# Output of a DFT surrogate for materials that may not exist (not first-principles results)

ML-r²SCAN predicts that La4Zn6SiSnPd8 (P-4m2) has a L* (CIELAB colour) of 79.0.